## trigonal CaMg2Sb2(0001) grown on rhombohedral lithium cobalt oxide (0001), coincidence cell 2
ML-r2SCAN+rVV10 with HSE06 band edges results
valence band offset E_v(CaMg2Sb2) − E_v(LiCoO2): 3.13 eV

## orthorhombic AgCu2PS4(110) grown on trigonal CaCd2Sb2(10-11)
ML-r2SCAN+rVV10 with HSE06 band edges results
valence band offset E_v(AgCu2PS4) − E_v(CaCd2Sb2): -1.47 eV

## cubic sodium fluoride (100) grown on tetragonal Cu2CdSiTe4(001)
ML-r2SCAN+rVV10 with HSE06 band edges results
valence band offset E_v(NaF) − E_v(Cu2CdSiTe4): -4.66 eV

## silica(001) (P4_12_12) grown on silica(100) (I-42d)
ML-r2SCAN+rVV10 with HSE06 band edges results
valence band offset E_v(film) − E_v(substrate): 0.28 eV

## monoclinic SrGa4O7(100) grown on orthorhombic Bi2GeO5(100), coincidence cell 2
ML-r2SCAN+rVV10 with HSE06 band edges results
valence band offset E_v(SrGa4O7) − E_v(Bi2GeO5): -0.08 eV

## orthorhombic Gd3GaO6(110) grown on α-Cr2O3(01-12)
ML-r2SCAN+rVV10 with HSE06 band edges results
remark: 4f levels left out
valence band offset E_v(Gd3GaO6) − E_v(Cr2O3): -0.50 eV

## defect chalcopyrite zinc indium telluride (100) grown on cubic zinc gallate (110)
ML-r2SCAN+rVV10 with HSE06 band edges results
valence band offset E_v(ZnIn2Te4) − E_v(ZnGa2O4): 2.88 eV

## monoclinic alumina(100) grown on rhombohedral RbYS2(11-20), coincidence cell 2
ML-r2SCAN+rVV10 with HSE06 band edges results
valence band offset E_v(Al2O3) − E_v(RbYS2): -2.21 eV

## chalcopyrite silver gallium telluride (101) grown on orthorhombic antimony trisulfide (100)
ML-r2SCAN+rVV10 with HSE06 band edges results
valence band offset E_v(AgGaTe2) − E_v(Sb2S3): 0.88 eV

## zircon-type terbium phosphate (110) grown on orthorhombic nickel ferrite (100) [spinel (110)]
ML-r2SCAN+rVV10 with HSE06 band edges results
remark: 4f levels left out
valence band offset E_v(TbPO4) − E_v(NiFe2O4): -1.92 eV

## PbFCl-type barium hydride chloride (001) grown on tetragonal lanthanum copper oxyselenide (100), coincidence cell 2
ML-r2SCAN+rVV10 with HSE06 band edges results
valence band offset E_v(BaHCl) − E_v(LaCuOSe): -1.97 eV

## tetragonal xenon difluoride (101) grown on rhombohedral RbTmS2(0001)
ML-r2SCAN+rVV10 with HSE06 band edges results
remark: 4f levels left out
valence band offset E_v(XeF2) − E_v(RbTmS2): -2.87 eV

## cubic cadmium sulfide (110) grown on orthorhombic Cs2Se3(110)
ML-r2SCAN+rVV10 with HSE06 band edges results
valence band offset E_v(CdS) − E_v(Cs2Se3): -1.06 eV

## cubic cadmium fluoride (111) grown on tetragonal copper gallium diselenide (101)
ML-r2SCAN+rVV10 with HSE06 band edges results
valence band offset E_v(CdF2) − E_v(CuGaSe2): -4.20 eV

## trigonal praseodymium(III) oxide (0001) grown on orthorhombic lead zirconate (001)
ML-r2SCAN+rVV10 with HSE06 band edges results
remark: 4f levels left out
valence band offset E_v(Pr2O3) − E_v(PbZrO3): -0.41 eV

## hexagonal BaAgP(10-12) grown on rhombohedral LiRhO2(10-14)
ML-r2SCAN+rVV10 with HSE06 band edges results
valence band offset E_v(BaAgP) − E_v(LiRhO2): 1.41 eV

## tetragonal bismuth oxytelluride (103) grown on rhombohedral RbHoS2(10-14)
ML-r2SCAN+rVV10 with HSE06 band edges results
remark: 4f levels left out
valence band offset E_v(Bi2O2Te) − E_v(RbHoS2): 1.10 eV

## tetragonal tin dioxide (110) grown on orthorhombic indium monosulfide (010)
ML-r2SCAN+rVV10 with HSE06 band edges results
valence band offset E_v(SnO2) − E_v(InS): -2.29 eV

## Pnma NdBO3(101) on P21 Te2O5(001)
ML-r2SCAN+rVV10 with HSE06 band edges results
remark: 4f levels left out
valence band offset E_v(NdBO3) − E_v(Te2O5): 0.59 eV

## tetragonal hafnium oxide (100) grown on orthorhombic calcium orthostannate (010)
ML-r2SCAN+rVV10 with HSE06 band edges results
valence band offset E_v(HfO2) − E_v(Ca2SnO4): -0.07 eV

## emplectite BiCuS2(001) grown on cubic barium zirconate (100)
ML-r2SCAN+rVV10 with HSE06 band edges results
valence band offset E_v(BiCuS2) − E_v(BaZrO3): 0.77 eV

## P21/c Bi2O3(11-1) on P-3m1 CaCd2As2(10-11)
ML-r2SCAN+rVV10 with HSE06 band edges results
valence band offset E_v(Bi2O3) − E_v(CaCd2As2): -2.14 eV

## R3m ZrCl2(0001) on R-3m KLaTe2(10-14)
ML-r2SCAN+rVV10 with HSE06 band edges results
valence band offset E_v(ZrCl2) − E_v(KLaTe2): 0.28 eV

## cubic germanium telluride (110) grown on monoclinic gallium oxide (100)
ML-r2SCAN+rVV10 with HSE06 band edges results
valence band offset E_v(GeTe) − E_v(Ga2O3): 3.25 eV